Ca₀.₅Pb₀.₅Zr₀.₇₅Hf₀.₂₅O₃/SrTi₀.₅Hf₀.₅O₃ on a (001) BiAl₀.₂₅Sc₀.₇₅O₃ substrate by an ML model of a dielectric-dependent hybrid+SOC (remark: this method failed a lab check) → hole barrier from the first layer into the second 1.36 eV
Fr$_{5}$InTe$_{4}$ (I222) by ML-r2SCAN+rVV10 → bulk modulus 11.6 GPa